A machine-learned model estimated all of the following values to approximate the stated functional; they are not calculations or measurements. Some random noise has been added.

According to ML-estimated HSE06, the neutral binding energy (referenced to the two isolated neutral defects, positive if pairing is favoured) for substitutional Se on the Si site with a single Ni atom replacing Ge as its nearest neighbour in SiGe (F-43m) equals 1.67 eV.
In the case of the dopant-decorated vacancy P2SV in Ge (remark: all defects neutral), the total cluster binding energy from ML-estimated HSE06 is about 5.1 eV.
Using ML-estimated HSE06, we find that the interstitial binding energy (relative to the existing neutral cluster and a distant neutral interstitial, positive if bound) for a cluster of one B substituted next to a vacancy in Si (Fd-3m) with one Mn atom in an interstitial position attached is 3.8 eV.
This section concerns a single Ti interstitial immediately neighbouring an interstitial vanadium atom in Ge, whose pair stabilization energy (energy saved by combining two neutral defects into a neutral complex) in ML-estimated HSE06 is about 1.63 eV.
With exchange and correlation described by ML-estimated HSE06, the pairwise binding energy for one S atom in place of a host Si atom in the first coordination shell of the Ag-on-Si substitution in Si (remark: all defects neutral) is 2.1 eV.
For interstitial Cl trapped by a single Te3V defect in Ge (remark: all defects neutral), the stepwise interstitial binding energy expected from ML-estimated HSE06 is 2.36 eV.
Estimated defect-pair binding energy for the B_Si substitutional defect as a nearest neighbour of substitutional Hf in silicon (remark: all defects neutral) (ML-estimated HSE06): 1.0 eV.
We report the ML-estimated HSE06 defect binding energy (pair and separate parts all uncharged, positive means bound) for an extra Al atom between lattice sites with Cr occupying one Si site as its nearest neighbour in Si as about 3.7 eV.
The entry for the first-neighbour pair formed by an extra vanadium atom between lattice sites and As on the Ge sublattice in SiGe, ordered as zinc blende (the real alloy is random) records the ML-estimated HSE06 defect binding energy (pair and separate parts all uncharged, positive means bound) as 0.7 eV.
Using ML-estimated HSE06, we find that the trap binding energy (last interstitial only, all species neutral, positive if trapped) for an interstitial Ni atom bound to a vacancy with two Sn on neighbouring lattice sites in Ge is 2.35 eV.
With the ML-estimated HSE06 functional, the binding energy for the 1NN complex of substitutional vanadium on the Si site with Ni at an interstitial site in Si (remark: all defects neutral) works out to 2.38 eV.
In the ML-estimated HSE06 description of a defect pair in germanium with Cu substituting for Ge next to the Al interstitial, the binding energy (energy released when two neutral defects form a neutral pair) is 2.64 eV.
Note that the ML-estimated HSE06 defect-pair binding energy for a defect pair in silicon with the Sn-on-Si substitution next to the Sn-on-Si substitution (remark: all defects neutral) is 0.34 eV.
The ML-estimated HSE06 incremental interstitial binding energy for the complex formed when one Nb atom in an interstitial position joins a monovacancy with four As substituted in its first shell in silicon (remark: all defects neutral) is 1.3 eV.
According to ML-estimated HSE06, the trapping energy (energy released when the neutral cluster binds one more neutral interstitial) for the complex formed when an interstitial Co atom joins the Te2V complex in silicon equals about 2.7 eV.
For the pair binding energy (neutral charge states, negative if unbound) for the nearest-neighbour configuration of one Mn atom in place of a host Si atom and one Li atom in an interstitial position in SiGe, ordered as zinc blende (the real alloy is random), the ML-estimated HSE06 value is 1.9 eV.
